These calculated values have been blurred a little, so none is exact.

Based on approximate r²SCAN (VASP, relaxed), the segregation energy with respect to a bulk site for substitutional Ga on Ge site 6 (7 Ti, 1 Ge and 1 Si neighbors) in the amorphous Ti0.50(Si,Ge)0.50 contact film on Si0.5Ge0.5 (sample 4) is estimated at about -0.09 eV.
For substitutional Sb on Si site 1 (3 Ge and 1 Si neighbors) in layer 3 of the a-Ti0.33(Si,Ge)0.67/Si0.5Ge0.5 interface (sample 4), approximate r²SCAN (VASP, relaxed) gives the segregation energy with respect to a bulk site as -0.70 eV.
With approximate HSE06 + spin-orbit coupling, the segregation energy with respect to a bulk site for In for Si in plane 3 (site 4, with 4 Si as neighbours) at a contact of amorphous Ti0.33Si0.67 on Si, sample 2 is about -1.1 eV.
Result for Ga substituting for Ge in an amorphous Ti0.50(Si,Ge)0.50 contact film on Si0.5Ge0.5 (sample 3, site 13, 8 Ti and 1 Si neighbors), approximate HSE06 (VASP, unrelaxed, k points: 2) level, segregation energy with respect to a bulk site: about -0.3 eV.
Property: segregation energy with respect to a bulk site; system: Sb for Si in plane 2 (site 2, with 1 Ti and 4 Si as neighbours) at a contact of amorphous Ti0.50Si0.50 on Si, sample 7; approximate HSE06 + spin-orbit coupling value: -1.08 eV.
As for substitutional Sb on Si site 7 (4 Ti, 2 Ge and 2 Si neighbors) in the amorphous Ti0.33(Si,Ge)0.67 contact layer on Si0.5Ge0.5 (sample 4), the segregation energy with respect to a bulk site with approximate r²SCAN (VASP, relaxed) comes out at about -0.70 eV.
For reference, the approximate HSE06 (Ansatz, unrelaxed) segregation energy with respect to a bulk site for a-Zr0.50Si0.50/Si (contact sample 3, dopant: Ga_Si, plane 3, site 1, NN: 4 Si) is -0.68 eV.
Approximate r²SCAN (VASP, relaxed) segregation energy with respect to a bulk site for P for Si in plane 2 (site 1, with 3 Ge and 1 Si as neighbours) at a contact of amorphous Ni0.50(Si,Ge)0.50 on Si0.5Ge0.5, sample 4: -1.0 eV.
Approximate r²SCAN (Ansatz, unrelaxed) | P for Si in the film (site 24, with 7 Ti and 2 Si as neighbours) at a contact of amorphous Ti0.50Si0.50 on Si, wide sample 6 | segregation energy with respect to a bulk site | -1.2 eV
Within approximate HSE06 + spin-orbit coupling, the segregation energy with respect to a bulk site for C in a void of the film (site 1, with 3 Ti as neighbours) at a contact of amorphous Ti0.62Si0.38 on Si, sample 2 comes to -1.4 eV.
As for a-Zr0.50Si0.50/Si (contact sample 3, dopant: Ga_Si, plane 3, site 1, NN: 4 Si), the segregation energy with respect to a bulk site with approximate HSE06 + spin-orbit coupling comes out at -0.87 eV.
The predicted segregation energy with respect to a bulk site for Si-site B at the junction of amorphous Ti0.50Si0.50 with Si (sample no. 14, layer 1, site no. 3, local environment: 4 Ti, 2 Si), using approximate r²SCAN (VASP, relaxed), is about 0.66 eV.
The approximate r²SCAN (Ansatz, on VASP's structure) number for the segregation energy with respect to a bulk site of As for Si in plane 4 (site 1, with 4 Si as neighbours) at a contact of amorphous Ti0.50Si0.50 on Si, sample 3 is about 0.1 eV.
Approximate HSE06 + spin-orbit coupling segregation energy with respect to a bulk site for S substituting for Ge in plane 4 (site 5, 1 Ge and 3 Si neighbors) at the a-Ti0.50(Si,Ge)0.50/Si0.5Ge0.5 interface, wide sample 3: -1.5 eV.
We consider B for Si in plane 3 (site 1, with 4 Si as neighbours) at a contact of amorphous Ti0.33Si0.67 on Si, sample 4, for which the approximate r²SCAN (VASP, relaxed) segregation energy with respect to a bulk site is about -0.08 eV.
